Estimated by a model fitted to DFT

LaMg(110) [Pm-3m] with a Li(110) [Im-3m] overlayer was studied in ML-predicted r2SCAN+rVV10, where its separation work equals 1.24 J m-2.

Within ML-predicted r2SCAN+rVV10, AgCl(100) [Fm-3m] with a ZrB₂(0001) [P6/mmm] overlayer (remark: this method failed a lab check: work of separation) is found to have a separation work of 2.76 J m-2.

Within ML-predicted r2SCAN+rVV10, InGaP₂(112) [P-4m2] [zincblende (110)] with a LaMg(100) [Pm-3m] overlayer (remark: this method failed a lab check: work of separation) is found to have a separation work of 2.06 J m-2.

Within ML-predicted r2SCAN+rVV10, Pm-3m TiIr3(110) on Fd-3m YPt2(110) is found to have a separation work of 4.68 J m-2.

Nb₄AlC₃(0001) [P6₃/mmc] with a Ta₂N(0001) [P-31m] overlayer was studied in ML-predicted r2SCAN+rVV10, where its separation work equals 5.74 J m-2.

Re(10-10) [P6₃/mmc] with a PdTe₂(0001) [P-3m1] overlayer was studied in ML-predicted r2SCAN+rVV10, where its separation work equals 2.45 J m-2.

MgSiAs₂(101) [I-42d] with a GaSb(100) [F-43m] overlayer was studied in ML-predicted r2SCAN+rVV10, where its separation work equals 1.1 J m-2.

Sr₂NBr(0001) [R-3m] with an YSi₂(001) [I4₁/amd] overlayer was studied in ML-predicted r2SCAN+rVV10 (remark: this method failed a lab check: work of separation), where its separation work equals 0.31 J m-2.

CaHCl(001) [P4/nmm] with a ZrMo₂(100) [Fd-3m] overlayer was studied in ML-predicted r2SCAN+rVV10 (remark: this method failed a lab check: work of separation), where its separation work equals 0.74 J m-2.

Within ML-predicted r2SCAN+rVV10, InBi(001) [P4/nmm] with a Ti₂Se(100) [Pnnm] overlayer is found to have a separation work of 1.82 J m-2.

Within ML-predicted r2SCAN+rVV10, Zr(10-11) [P6₃/mmc] with a TiRu(100) [Pm-3m] overlayer is found to have a separation work of 5.49 J m-2.

Pb(111) bonded to SiO₂(101) (α-cristobalite type) was studied in ML-predicted r2SCAN+rVV10 (remark: this method failed a lab check: a work of adhesion's change between two substrates), where its ideal work of separation (W_sep) equals 0.21 J m-2.

Within ML-predicted r2SCAN+rVV10, AlSb(110) [F-43m] with a MgSe₂(110) [Pa-3] overlayer is found to have a separation work of 1.01 J m-2.

TlInS₂(10-12) [P6₃/mmc] with a Si(110) [Fd-3m] overlayer was studied in ML-predicted r2SCAN+rVV10, where its separation work equals 1.44 J m-2.

Within ML-predicted r2SCAN+rVV10, K₃AuO(100) [Pm-3m] with a HfSi(110) [Pnma] overlayer (remark: this method failed a lab check: work of separation) is found to have a separation work of 0.82 J m-2.

SiC₂N₄(110) [Pn-3m] with a HfRu(110) [Pm-3m] overlayer was studied in ML-predicted r2SCAN+rVV10 (remark: this method failed a lab check: work of separation), where its separation work equals 1.18 J m-2.

Within ML-predicted r2SCAN+rVV10, SnTe(100) [Fm-3m] with a BaSiO₃(001) [P2₁2₁2₁] overlayer is found to have a separation work of 0.49 J m-2.

Within ML-predicted r2SCAN+rVV10, VH₂(111) [Fm-3m] with a PrPt₂(110) [Fd-3m] overlayer is found to have a separation work of 2.39 J m-2.

ZnGa₂Te₄(100) [I-4] with a CuGaO₂(01-12) [R-3m] overlayer was studied in ML-predicted r2SCAN+rVV10, where its separation work equals 0.32 J m-2.

Ti₃Al(0001) [P6₃/mmc] with a Na(111) [Im-3m] overlayer was studied in ML-predicted r2SCAN+rVV10, where its separation work equals 1.28 J m-2.

CuRhO₂(01-12) [R-3m] with a CdS(100) [F-43m] overlayer was studied in ML-predicted r2SCAN+rVV10, where its separation work equals 1.11 J m-2.

Ti₂N(110) [P4₂/mnm] with an In(101) [I4/mmm] overlayer was studied in ML-predicted r2SCAN+rVV10, where its separation work equals 3.14 J m-2.

Within ML-predicted r2SCAN+rVV10, Ta(110) [Im-3m] with a Ni₃P(101) [I-4] overlayer is found to have a separation work of 4.58 J m-2.

Ga₂Se₃(010) [Cc] with a Hf₅Ge₃(10-10) [P6₃/mcm] overlayer was studied in ML-predicted r2SCAN+rVV10 (remark: this method failed a lab check: work of separation), where its separation work equals 2.44 J m-2.

Within ML-predicted r2SCAN+rVV10, MgPd(100) [Pm-3m] with a NiSi(111) [Pnma] overlayer is found to have a separation work of 3.34 J m-2.

Within ML-predicted r2SCAN+rVV10, LiF(100) [Fm-3m] with a Ru(10-11) [P6₃/mmc] overlayer (remark: this method failed a lab check: work of separation) is found to have a separation work of 0.44 J m-2.

Within ML-predicted r2SCAN+rVV10, Si₃N₄(10-10) [P6₃/m] with an AgCoO₂(0001) [P6₃/mmc] overlayer is found to have a separation work of 1.79 J m-2.

Fm-3m HfC(100) on I4/mmm NbGa3(112) was studied in ML-predicted r2SCAN+rVV10, where its separation work equals 2.15 J m-2.

Within ML-predicted r2SCAN+rVV10, PbTiO₃(100) [Pm-3m] with a LuMg(100) [Pm-3m] overlayer (remark: this method failed a lab check: work of separation) is found to have a separation work of 3.02 J m-2.

Zn(0001) [P6₃/mmc] with a Cr₃C(001) [Pnma] overlayer was studied in ML-predicted r2SCAN+rVV10, where its separation work equals 3.58 J m-2.

CrB(010) [Cmcm] with an Er(10-10) [P6₃/mmc] overlayer was studied in ML-predicted r2SCAN+rVV10, where its separation work equals 3.98 J m-2.

Ca₃SnO(100) [Pm-3m] with a NbAs(001) [I4₁md] overlayer was studied in ML-predicted r2SCAN+rVV10 (remark: this method failed a lab check: work of separation), where its separation work equals 1.69 J m-2.